## L12 HfIr3(111) deposited on skutterudite IrAs3(100)
ML-r2SCAN+rVV10 results
remark: this method failed a lab check
work per unit area to separate the interface into two free surfaces: 3.14 J/m2

## fcc Pt(111) deposited on monoclinic NbAs2(10-1)
ML-r2SCAN+rVV10 results
remark: this method failed a lab check
work per unit area to separate the interface into two free surfaces: 2.63 J/m2

## hexagonal MoN(10-10) deposited on trigonal La2O3(0001), fit 3
ML-r2SCAN+rVV10 results
remark: this method failed a lab check
work per unit area to separate the interface into two free surfaces: 1.85 J/m2

## c-BN(110) deposited on rhombohedral CuAlO2(01-12)
ML-r2SCAN+rVV10 results
remark: this method failed a lab check
work per unit area to separate the interface into two free surfaces: 1.02 J/m2

## bcc Na(110) deposited on rhombohedral KPrTe2(10-14)
ML-r2SCAN+rVV10 results
remark: this method failed a lab check
work per unit area to separate the interface into two free surfaces: 0.42 J/m2

## perovskite CaSnO3(001) deposited on rhombohedral RhF3(10-14)
ML-r2SCAN+rVV10 results
remark: this method failed a lab check
work per unit area to separate the interface into two free surfaces: 2.70 J/m2

## cubic PbS(110) deposited on ferroelectric orthorhombic ZrO2(210)
ML-r2SCAN+rVV10 results
remark: this method failed a lab check
work per unit area to separate the interface into two free surfaces: 0.88 J/m2

## hexagonal Sc5Ge3(0001) deposited on SiC(110) [F-43m]
ML-r2SCAN+rVV10 results
remark: this method failed a lab check
work per unit area to separate the interface into two free surfaces: 2.97 J/m2

## rhombohedral AlF3(01-12) deposited on tetragonal YPO4(100), fit 2
ML-r2SCAN+rVV10 results
remark: this method failed a lab check
work per unit area to separate the interface into two free surfaces: 1.31 J/m2

## cubic SrTl(110) deposited on cubic Ir(111)
ML-r2SCAN+rVV10 results
remark: this method failed a lab check
work per unit area to separate the interface into two free surfaces: 2.81 J/m2

## tetragonal Ta2Ni(101) deposited on rhombohedral RbHoSe2(10-14)
ML-r2SCAN+rVV10 results
remark: this method failed a lab check
work per unit area to separate the interface into two free surfaces: 1.53 J/m2

## body-centered tetragonal In(001) deposited on orthorhombic V2MoO8(010)
ML-r2SCAN+rVV10 results
remark: this method failed a lab check
work per unit area to separate the interface into two free surfaces: 1.39 J/m2

## bcc Li(111) deposited on hexagonal Si3N4(0001)
ML-r2SCAN+rVV10 results
remark: this method failed a lab check
work per unit area to separate the interface into two free surfaces: 3.06 J/m2

## hexagonal TaB2(10-12) deposited on trigonal La2O3(0001)
ML-r2SCAN+rVV10 results
remark: this method failed a lab check
work per unit area to separate the interface into two free surfaces: 2.02 J/m2

## Fd-3m LaMg2(111) on R3m ZrCl2(0001), fit 2
ML-r2SCAN+rVV10 results
remark: this method failed a lab check
work per unit area to separate the interface into two free surfaces: 0.44 J/m2

## R-3 Pd20Te7(11-20) on Pnna GeAsSe(001)
ML-r2SCAN+rVV10 results
remark: this method failed a lab check
work per unit area to separate the interface into two free surfaces: 0.83 J/m2

## cubic TiN(100) deposited on cubic V3Sb(110)
ML-r2SCAN+rVV10 results
remark: this method failed a lab check
work per unit area to separate the interface into two free surfaces: 3.69 J/m2

## P4/nmm LaSF(001) on F-43m CdS(100)
ML-r2SCAN+rVV10 results
remark: this method failed a lab check
work per unit area to separate the interface into two free surfaces: 0.75 J/m2

## tetragonal Ca4Sb2O(001) deposited on cubic TaN(100)
ML-r2SCAN+rVV10 results
remark: this method failed a lab check
work per unit area to separate the interface into two free surfaces: 0.95 J/m2

## P-3m1 Tm2O2S(01-11) on P-3m1 SrMg2As2(10-11), fit 4
ML-r2SCAN+rVV10 results
remark: this method failed a lab check
work per unit area to separate the interface into two free surfaces: 0.75 J/m2

## Fd-3m C(111) on P212121 GeF2(011)
ML-r2SCAN+rVV10 results
remark: this method failed a lab check
work per unit area to separate the interface into two free surfaces: 1.74 J/m2

## hexagonal Mg(0001) deposited on scheelite-type HfGeO4(001)
ML-r2SCAN+rVV10 results
remark: this method failed a lab check
work per unit area to separate the interface into two free surfaces: 1.31 J/m2

## hexagonal Ru(0001) deposited on orthorhombic SiSe2(100)
ML-r2SCAN+rVV10 results
remark: this method failed a lab check
work per unit area to separate the interface into two free surfaces: 1.54 J/m2

## rhombohedral LaAlO3(10-14) deposited on orthorhombic MoO3(100)
ML-r2SCAN+rVV10 results
remark: this method failed a lab check
work per unit area to separate the interface into two free surfaces: 0.47 J/m2